Properties predicted by machine learning (not simulated directly)

ML-r²SCAN run on stack with a mixed oxide of titanium (50%) and phosphorus (50%) between amorphous SiO2 and amorphous HfO2 (remark: a learned potential made the glass; this method failed a lab check; the HfO2 is largely crystalline) finished: threshold voltage shift = -0.302 V
ML-r2SCAN+rVV10 run on AlF3(10−10) (rhombohedral trifluoride structure)–Ti(0001) interface (remark: this method failed a lab check) finished: interfacial cleavage energy = 1.45 J m-2
ML-r2SCAN and r2SCAN+rVV10 run on tetragonal CdZnS2 in P-4m2, no. 115 finished: total (electronic + ionic) dielectric constant = 8.9
ML-r2SCAN+rVV10 run on amorphous Hf44Si29Nb22Ta5 oxide (remark: a learned potential made the glass) finished: tensile modulus = 93 GPa